# ML estimates for possibly hypothetical materials (not calculations)

F-43m CdTe (110)/P6_3/mcm Ta5N6 (10-10) junction; ML-r²SCAN+rVV10 (remark: this method failed a lab check); work of separation 1.73 J/m2